Estimates for ideal, clean interfaces

surrogate r2SCAN+rVV10 predicts that rhombohedral indium fluoride (0001) on top of orthorhombic ScAlN2 (100) [wurtzite (11-20)] has an interfacial work of separation of 1.42 J m⁻².
surrogate r2SCAN+rVV10 gives P3121 BeF2(01-11) on F-43m GaAs(110) an interfacial work of separation of 0.44 J m⁻².
surrogate r2SCAN+rVV10 gives antifluorite sodium telluride (110) on top of orthorhombic SrGd2O4 (001) an interfacial work of separation of 0.65 J m⁻².
surrogate r2SCAN+rVV10 predicts that L12 NbIr3 (110) on top of cubic V3Ge (110) has an interfacial work of separation of 7.01 J m⁻².
surrogate r2SCAN+rVV10 gives Pnma SrCaSn(100) on P42/nmc HgI2(001) an interfacial work of separation of 1.43 J m⁻².
surrogate r2SCAN+rVV10 gives cubic cobalt disilicide (111) on top of tetragonal manganese(II) fluoride (101) (remark: this method failed a lab check: work of separation) an interfacial work of separation of 0.89 J m⁻².
surrogate r2SCAN+rVV10 gives tetragonal barium titanate (110) on top of tetragonal AlInAs2 (112) [zincblende (110)] an interfacial work of separation of 1.37 J m⁻².
surrogate r2SCAN+rVV10 gives I-4 Cu2ZnSnS4(100) on Fm-3m PbTe(100) an interfacial work of separation of 0.42 J m⁻².